Q: What does an ML model of a dielectric-dependent hybrid + SOC give for the β-Ga₁.₅Al₀.₅O₃/β-Al₀.₅In₀.₂₅Ga₁.₂₅O₃ heterojunction (substrate: β-Al₁.₅In₀.₂₅Ga₀.₂₅O₃(−201)) (remark: this method failed a lab check)?
A: The conduction band offset Ec(β-Al₀.₅In₀.₂₅Ga₁.₂₅O₃) − Ec(β-Al₀.₅Ga₁.₅O₃) is -0.1 eV.

Task: estimate the ML model of a dielectric-dependent hybrid + SOC result for the β-In₀.₅Al₀.₅GaO₃/β-AlGaO₃ heterojunction (substrate: β-Al₀.₅Ga₁.₅O₃(010)) (remark: this method failed a lab check).
Answer: conduction band offset Ec(β-AlGaO₃) − Ec(β-Al₀.₅In₀.₅GaO₃) 1.3 eV

Task: estimate the ML model of a dielectric-dependent hybrid + SOC result for the Pb₀.₅Ca₀.₅TiO₃/lead titanate heterojunction (substrate: SrTiO₃(001)) (remark: this method failed a lab check).
Answer: conduction band offset Ec(PbTiO₃) − Ec(Ca₀.₅Pb₀.₅TiO₃) -0.1 eV

Q: What does an ML model of a dielectric-dependent hybrid + SOC give for the β-Ga₂O₃/β-Al₀.₇₅In₀.₅Ga₀.₇₅O₃ heterojunction (substrate: β-Al₀.₇₅Ga₁.₂₅O₃(001)) (remark: this method failed a lab check)?
A: The conduction band offset Ec(β-Al₀.₇₅In₀.₅Ga₀.₇₅O₃) − Ec(β-Ga₂O₃) is 0.0 eV.

Q: What does an ML model of a dielectric-dependent hybrid + SOC give for the BiAlO₃/Ca₀.₅Sr₀.₅HfO₃ heterojunction (substrate: PbTiO₃(001)) (remark: this method failed a lab check)?
A: The conduction band offset Ec(Sr₀.₅Ca₀.₅HfO₃) − Ec(BiAlO₃) is 2.7 eV.

Q: What does an ML model of a dielectric-dependent hybrid + SOC give for the β-Al₀.₂₅In₀.₅Ga₁.₂₅O₃/β-Ga₁.₂₅Al₀.₇₅O₃ heterojunction (substrate: β-Al₀.₅Ga₁.₅O₃(010)) (remark: this method failed a lab check)?
A: The conduction band offset Ec(β-Al₀.₇₅Ga₁.₂₅O₃) − Ec(β-Al₀.₂₅In₀.₅Ga₁.₂₅O₃) is 1.2 eV.

Task: estimate the ML model of a dielectric-dependent hybrid + SOC result for the lead titanate/Ca₀.₅Pb₀.₅Hf₀.₇₅Ti₀.₂₅O₃ heterojunction (substrate: PrScO₃(001)) (remark: this method failed a lab check).
Answer: conduction band offset Ec(Ca₀.₅Pb₀.₅Hf₀.₇₅Ti₀.₂₅O₃) − Ec(PbTiO₃) 1.0 eV

Task: estimate the ML model of a dielectric-dependent hybrid + SOC result for the β-Ga₁.₅In₀.₅O₃/β-Al₀.₅In₀.₂₅Ga₁.₂₅O₃ heterojunction (substrate: β-AlIn₀.₂₅Ga₀.₇₅O₃(010)) (remark: this method failed a lab check).
Answer: conduction band offset Ec(β-Al₀.₅In₀.₂₅Ga₁.₂₅O₃) − Ec(β-In₀.₅Ga₁.₅O₃) 0.7 eV

Q: What does an ML model of a dielectric-dependent hybrid + SOC give for the BiSc₀.₂₅Al₀.₇₅O₃/lanthanum aluminate heterojunction (substrate: PbGeO₃(001)) (remark: this method failed a lab check)?
A: The conduction band offset Ec(LaAlO₃) − Ec(BiAl₀.₇₅Sc₀.₂₅O₃) is 1.5 eV.

Task: estimate the ML model of a dielectric-dependent hybrid + SOC result for the calcium zirconate/sodium antimonate heterojunction (substrate: NaTaO₃(001)) (remark: this method failed a lab check).
Answer: conduction band offset Ec(NaSbO₃) − Ec(CaZrO₃) -3.3 eV

Task: estimate the ML model of a dielectric-dependent hybrid + SOC result for the strontium titanate/silver tantalate heterojunction (substrate: SrZr₀.₅Sn₀.₅O₃(001)) (remark: this method failed a lab check).
Answer: conduction band offset Ec(AgTaO₃) − Ec(SrTiO₃) 0.2 eV

Q: What does an ML model of a dielectric-dependent hybrid + SOC give for the β-Al₁.₅In₀.₂₅Ga₀.₂₅O₃/β-Ga₁.₂₅Al₀.₇₅O₃ heterojunction (substrate: β-Bi₂O₃(001)) (remark: this method failed a lab check)?
A: The conduction band offset Ec(β-Al₀.₇₅Ga₁.₂₅O₃) − Ec(β-Al₁.₅In₀.₂₅Ga₀.₂₅O₃) is -0.3 eV.

Q: What does an ML model of a dielectric-dependent hybrid + SOC give for the β-Ga₁.₂₅Al₀.₇₅O₃/β-Ga₀.₅Al₁.₅O₃ heterojunction (substrate: β-AlIn₀.₂₅Ga₀.₇₅O₃(010)) (remark: this method failed a lab check)?
A: The conduction band offset Ec(β-Al₁.₅Ga₀.₅O₃) − Ec(β-Al₀.₇₅Ga₁.₂₅O₃) is 0.7 eV.

Q: What does an ML model of a dielectric-dependent hybrid + SOC give for the BiIn₀.₅Sc₀.₅O₃/Ca₀.₅Sr₀.₅ZrO₃ heterojunction (substrate: Ba₀.₅Pb₀.₅Hf₀.₇₅Sn₀.₂₅O₃(001)) (remark: this method failed a lab check)?
A: The conduction band offset Ec(Sr₀.₅Ca₀.₅ZrO₃) − Ec(BiSc₀.₅In₀.₅O₃) is 1.2 eV.

Q: What does an ML model of a dielectric-dependent hybrid + SOC give for SrTiO3/PbSnO3 on SrTiO3(001) (remark: this method failed a lab check)?
A: The conduction band offset Ec(PbSnO₃) − Ec(SrTiO₃) is 0.1 eV.

Task: estimate the ML model of a dielectric-dependent hybrid + SOC result for the β-Al₀.₇₅In₀.₅Ga₀.₇₅O₃/β-Ga₂O₃ heterojunction (substrate: β-Al₁.₂₅In₀.₅Ga₀.₂₅O₃(−201)) (remark: this method failed a lab check).
Answer: conduction band offset Ec(β-Ga₂O₃) − Ec(β-Al₀.₇₅In₀.₅Ga₀.₇₅O₃) -0.3 eV